Formula	Symmetry	System	Method	Remark	Result
ordered MoTe0.5Se1.5	#187	at a temperature of 300 K	ML-r2SCAN+rVV10	-	isotopically pure lattice thermal conductivity 30.3 W/(m K)
hexagonal Hf(0001)/SiO2(101) (I-42d)	-	-	ML-r2SCAN+rVV10 with HSE06 band edges	this method failed a lab check	electron barrier 2.50 eV
amorphous Zr–Ta–Ti–N (56 at.% Zr, 29 at.% Ta, 7 at.% Ti and 8 at.% N)	-	-	ML-r2SCAN	a learned potential made the glass	formation energy -0.10 eV/atom
Hf3Rh5/c-BN(001)	-	-	ML-r2SCAN	-	interface energy 3.74 J/m²
BaMg2Ga2	#139	-	ML-r2SCAN	-	shear modulus 29.5 GPa
amorphous AlHfPOx (Al:Hf:P = 84:12:4)	-	-	ML-r2SCAN+rVV10	a learned potential made the glass	density 4.12 g/cm³
ordered BaTe0.75S0.25	#13	-	ML-r2SCAN and r2SCAN+rVV10	-	static dielectric constant 12.1
Te7SeS20	Pmm2	-	ML-HSE06	-	predicted band gap 1.57 eV
TlTa3O8	#14	-	ML-r2SCAN, quasi-harmonic to first order	-	mean linear thermal expansion at 300 K by r2SCAN 5.8 10⁻⁶/K
amorphous Ti0.44Ca0.35Zr0.21Ox	-	-	ML-r2SCAN+rVV10	a learned potential made the glass	Young's modulus 102 GPa
fcc Rh(111)/rhombohedral Al4C3(0001)	-	-	ML-r2SCAN+rVV10 with HSE06 band edges	this method failed a lab check	electron barrier 0.91 eV
AgMg(110)/Al2O3(100) (β-gallia type) interface	-	-	ML-r2SCAN+rVV10 with HSE06 band edges	-	electron barrier 1.91 eV
amorphous InGeZnOx (In:Ge:Zn = 76:13:11)	-	-	ML-r2SCAN	a learned potential made the glass	static dielectric constant 15.1
Co20Cr3B6	#225	-	ML-r2SCAN, quasi-harmonic to first order	-	mean linear thermal expansion at 300 K by r2SCAN 11.9 10⁻⁶/K
monoclinic LiV2(PO4)3	-	P_Li, at the allowed chemical potentials that minimize its formation energy	ML-r2SCAN with HSE06 band edges	further charges may be stable	formation energy with Fermi level in mid gap 2.01 eV
CaSe	Fm-3m	interstitial Li	ML-r2SCAN+rVV10 with HSE06 band edges	further charges may be stable	transition level above valence band (+1/0) 2.93 eV
Mg3MoN4	#31	-	ML-r2SCAN	-	mean lattice thermal conductivity with one isotope of each element at 300 K by the Boltzmann equation in r2SCAN 40 W/(m K)
CaLaCuTe3	#62	-	ML-r2SCAN	-	bulk modulus 39.3 GPa
ordered Cs0.5Rb0.5CdCl3	#31	-	ML-r2SCAN+rVV10	-	mean electron effective mass 0.39 m_e
Cs2Rb2CdI6	#167	-	ML-r2SCAN+rVV10	without LO-TO splitting	highest zone-center phonon frequency 131 cm-1
SiO2(101) (I-42d) grown on β-BaO2H2(001)	-	-	ML-r2SCAN+rVV10 with HSE06 band edges	-	valence offset (film less substrate) -2.17 eV
monolayer SnS on Pt3Sn(111)	-	-	ML-r2SCAN+rVV10 with HSE06 band edges	this method failed a lab check	electron barrier 1.07 eV
P63/mmc Lu(0001) on Fm-3m Cu(111)	-	-	ML-r2SCAN+rVV10	this method failed a lab check	work of separation 3.41 J/m²
Ba3GaN3	#14	-	ML-r2SCAN	-	mean electron effective mass 0.75 m_e